Estimates for ideal, clean interfaces

compound & theory & remark & result \\
\hline
cubic ScPd3 (100)/cubic CuCl (110) & ML-predicted r2SCAN+rVV10 & this method failed a lab check: work of separation & ideal work of separation (W_sep) 1.8 J/m^2 \\
MgCu2-type YNi2 (100)/rhombohedral LaAlO3 (01-12) & ML-predicted r2SCAN+rVV10 & this method failed a lab check: work of separation & ideal work of separation (W_sep) 1.9 J/m^2 \\
hexagonal ScB2 (11-20)/hexagonal BN (0001) & ML-predicted r2SCAN+rVV10 & this method failed a lab check: work of separation & ideal work of separation (W_sep) 0.5 J/m^2 \\
R-3 MnTiO3(0001) on Pnma GdAlO3(110) & ML-predicted r2SCAN+rVV10 & - & ideal work of separation (W_sep) 2 J/m^2 \\
Rh(001) on RuB2(210) (ruthenium diboride structure) & ML-predicted r2SCAN+rVV10 & this method has passed no lab check, and failed one on pairs that react & separation work 4.5 J/m^2 \\
tetragonal NbAs (001)/α-V3S (110) & ML-predicted r2SCAN+rVV10 & - & ideal work of separation (W_sep) 4.1 J/m^2 \\
tetragonal GeO2 (100)/tetragonal KGa3 (112) & ML-predicted r2SCAN+rVV10 & - & ideal work of separation (W_sep) 0.7 J/m^2 \\
NaCl-type GdSb (100)/hexagonal Tc (0001) & ML-predicted r2SCAN+rVV10 & - & ideal work of separation (W_sep) 2.8 J/m^2 \\
tetragonal TiAlN2 (001) [rock salt (100)]/orthorhombic Cu2GeTe3 (010) & ML-predicted r2SCAN+rVV10 & - & ideal work of separation (W_sep) 1.1 J/m^2 \\
hexagonal WC (10-10)/body-centered cubic V (100) & ML-predicted r2SCAN+rVV10 & - & ideal work of separation (W_sep) 5.6 J/m^2 \\
R-3m Ca2PI(0001) on P63/mmc BN(0001) & ML-predicted r2SCAN+rVV10 & - & ideal work of separation (W_sep) 0.2 J/m^2 \\
trigonal HfSe2 (0001)/α-Li2O (111) & ML-predicted r2SCAN+rVV10 & - & ideal work of separation (W_sep) 0.4 J/m^2 \\
tetragonal WB (001)/orthorhombic Y3Ge5 (011) & ML-predicted r2SCAN+rVV10 & - & ideal work of separation (W_sep) 2.5 J/m^2 \\
cubic NiAl (110)/hexagonal TaSi2 (10-10) & ML-predicted r2SCAN+rVV10 & - & ideal work of separation (W_sep) 3 J/m^2 \\
B1 LaBi (100)/A15 W (100) & ML-predicted r2SCAN+rVV10 & - & ideal work of separation (W_sep) 2.4 J/m^2 \\
cubic TiIr3 (100)/hexagonal Zr (10-10) & ML-predicted r2SCAN+rVV10 & - & ideal work of separation (W_sep) 5.8 J/m^2 \\
Pm-3m SrHg(100) on Fm-3m KCl(100) & ML-predicted r2SCAN+rVV10 & this method failed a lab check: work of separation & ideal work of separation (W_sep) 0.2 J/m^2 \\
F-43m NiMnSb(110) on I-42d MgSiAs2(101) & ML-predicted r2SCAN+rVV10 & this method failed a lab check: work of separation & ideal work of separation (W_sep) 1.4 J/m^2 \\
cubic Ir (100)/orthorhombic PdS2 (001) & ML-predicted r2SCAN+rVV10 & this method failed a lab check: work of separation & ideal work of separation (W_sep) 2.3 J/m^2 \\
AgMg (110) in contact with OsO2 (101) & ML-predicted r2SCAN+rVV10 & this method has passed no lab check, and failed one on pairs that react & separation work 2.2 J/m^2 \\
hexagonal Tm (10-10)/rhombohedral KNdS2 (0001) & ML-predicted r2SCAN+rVV10 & this method failed a lab check: work of separation & ideal work of separation (W_sep) 0.4 J/m^2 \\
hexagonal Y5Ge3 (10-10)/hexagonal V2AlC (10-10) & ML-predicted r2SCAN+rVV10 & - & ideal work of separation (W_sep) 2 J/m^2 \\
orthorhombic Pd3Te2 (010)/orthorhombic Sb2Se3 (100) & ML-predicted r2SCAN+rVV10 & this method failed a lab check: work of separation & ideal work of separation (W_sep) 0.6 J/m^2 \\
P63/mmc PdTe(10-10) on P21/c Ca3WO6(10-1) & ML-predicted r2SCAN+rVV10 & this method failed a lab check: work of separation & ideal work of separation (W_sep) 0.6 J/m^2 \\
cubic TiRu (110)/tetragonal MoSi2 (101) & ML-predicted r2SCAN+rVV10 & - & ideal work of separation (W_sep) 4.7 J/m^2 \\
Pbam Bi2Al4O9(100) on F-43m ErAuSn(110) & ML-predicted r2SCAN+rVV10 & - & ideal work of separation (W_sep) 1.3 J/m^2 \\
hexagonal LaCu2 (10-11)/tetragonal CuAu (001) & ML-predicted r2SCAN+rVV10 & - & ideal work of separation (W_sep) 2.8 J/m^2 \\
cubic Laves phase LuIr2 (111)/cubic CoSi (100) & ML-predicted r2SCAN+rVV10 & - & ideal work of separation (W_sep) 4.1 J/m^2 \\
Y (0001) in contact with Hf-terminated HfB2 (0001) & ML-predicted r2SCAN+rVV10 & this method has passed no lab check, and failed one on pairs that react & separation work 3.2 J/m^2 \\
orthorhombic CuSe2 (001)/TiO2 (110) [P4_2/mnm] & ML-predicted r2SCAN+rVV10 & this method failed a lab check: work of separation & ideal work of separation (W_sep) 0.7 J/m^2 \\
TaN (11-20) [P-6m2]/orthorhombic MgGeN2 (010) & ML-predicted r2SCAN+rVV10 & this method failed a lab check: work of separation & ideal work of separation (W_sep) 3.4 J/m^2 \\
body-centered cubic Mo (110)/cubic ScB12 (110) & ML-predicted r2SCAN+rVV10 & - & ideal work of separation (W_sep) 4.7 J/m^2 \\